# A fitted model's guesses for possibly hypothetical materials

[ML-r2SCAN] Pt7Si2Bi in I4/mmm: cohesive energy Ec = 5.66 eV/atom
[ML-r2SCAN] CaBa3Te2O9 in P-3m1, #164: cohesive energy Ec = 4.88 eV/atom
[ML-r2SCAN] Cs2Ba4TePd2O11 in P-1, #2: cohesive energy Ec = 4.48 eV/atom
[ML-r2SCAN] PtAg2Pd6P in I4mm, #107: cohesive energy Ec = 4.14 eV/atom
[ML-r2SCAN] Au16FeIn4Al8Mg3 in P21/m, #11: cohesive energy Ec = 3.54 eV/atom
[ML-r2SCAN] Y2MoCoSi2C in Cm: cohesive energy Ec = 5.72 eV/atom
[ML-r2SCAN] Sr8Ge2As2Se7 in R3m: cohesive energy Ec = 4.22 eV/atom
[ML-r2SCAN] LaAu3 in P63/mmc: cohesive energy Ec = 4.30 eV/atom
[ML-r2SCAN+rVV10] Sn2Sc2Se5 in Cmc21, #36: cohesive energy Ec = 4.47 eV/atom
[ML-r2SCAN] Ga2Ni4Ca2NaSi2 in P4/mmm, #123: cohesive energy Ec = 3.96 eV/atom
[ML-r2SCAN] NiGaSr5Ge3Te6 in R3m, #160: cohesive energy Ec = 3.73 eV/atom
[ML-r2SCAN] ordered BaSn0.25Ge0.75 in Pmm2, #25: cohesive energy Ec = 3.58 eV/atom
[ML-r2SCAN] LaAu4Ga2Ge in P1: cohesive energy Ec = 3.84 eV/atom
[ML-r2SCAN] Y2As3P3O18 in I4/mmm, #139: cohesive energy Ec = 5.28 eV/atom
[ML-r2SCAN+rVV10] Pd2InTe in P-6m2: cohesive energy Ec = 3.97 eV/atom
[ML-r2SCAN] Yb2Ca3O6 in R-3m, #166: cohesive energy Ec = 5.83 eV/atom
[ML-r2SCAN+rVV10] Si11H16O5 in P-1: cohesive energy Ec = 3.93 eV/atom
[ML-r2SCAN] PtLi4Sc2Sb3 in P-4m2, #115: cohesive energy Ec = 3.60 eV/atom
[ML-r2SCAN] Cu4Zn2Mg3O9 in Pnnm, #58: cohesive energy Ec = 4.36 eV/atom
[ML-r2SCAN] Ba2Pt2Sc5 in Cmce, #64: cohesive energy Ec = 4.53 eV/atom
[ML-r2SCAN] Nd4PbO7 in Pmn21, #31: cohesive energy Ec = 6.47 eV/atom
[ML-r2SCAN+rVV10] SeBr2Cl2 in I41, #80: cohesive energy Ec = 2.06 eV/atom
[ML-r2SCAN] Sc2ClRh4Ge3 in P3m1: cohesive energy Ec = 5.20 eV/atom
[ML-r2SCAN] RhIn4 in P4/mmm: cohesive energy Ec = 3.25 eV/atom